Surrogate-model predictions

Calculations on interstitial lutetium (Lu_i) diffusion in orthorhombic Si2N2O (Cmc21, #36) (q=+3) with surrogate r²SCAN yield a migration barrier of 1.42 eV.

With ML-predicted HSE06, we obtain for migration of the Lu_Ga–Va_Ga pair in zinc-blende GaSb (F-43m, #216) (q=+3) a migration barrier of 1.95 eV.

Calculations on migration of the Cd_Ga–Va_Ga pair in wurtzite GaN (P63mc, #186) (q=-4) with estimated HSE06 yield a migration barrier of 2.2 eV.

Calculations on migration of the O_Si–Va_Si pair in 4H-SiC (P63mc, #186) (q=+2) with surrogate r²SCAN yield a migration barrier of 7.2 eV.